Wherever a method is named below, the value is a machine-learned estimate of what it would give, not a calculation or measurement. Some random noise has been added.

With ML-r²SCAN, the relaxed work of separation for the Fe (110)-on-Co-ended CoSi (111) (FeSi structure) interface carrying 1.1e15 atoms/cm² of N (remark: not checked against measurements) is 2.3 J m⁻².
Here the relaxed separation energy per unit area for the Ag (111)/B-ended TiB2 (0001) (aluminium diboride structure) junction incorporating 1.8e14 atoms/cm² of Cl (remark: this method has passed no lab check, and failed one on pairs that react) is given by ML-r²SCAN+rVV10 as 1.8 J m⁻².
For reference, the ML-HSE06 binding energy (neutral defects, isolated defects minus complex) for a defect pair of H replacing C and Re replacing Si (HC–ReSi) in zinc-blende carborundum is 1.9 eV.
For an interface between Nb3Sn and Si (001) containing Ga substituting for Si (remark: an idealized interface), we find the ML-r²SCAN interfacial segregation energy (energy at the preferred interface site, taking the semiconductor interior as zero) to be -1.6 eV.
The ML-HSE06 prediction for the binding energy (positive if they attract) (between neutral defects) of a Zn–Hf defect pair (Znᵢ–Hfᵢ) in zinc-blende Si₀.₅Ge₀.₅ (ordered alloy) is about 1.25 eV.
Estimated interfacial segregation energy (energy at the preferred interface site, taking the semiconductor interior as zero) for an extra O atom between lattice sites where Ta2AlC meets Si (001) (remark: an idealized interface) (ML-r²SCAN): about -0.7 eV.
Modelling a Li_Ge-Li_i pair in diamond-cubic germanium with ML-HSE06, one finds that the pair binding energy (> 0 is attractive) for neutral defects is about 1.4 eV.
Checked the ML-HSE06 association energy for neutral defects (isolated defects minus complex) for a strontium dopant on an aluminum site neighboring interstitial gold in corundum (Al$_2$O$_3$) and got 1.9 eV.
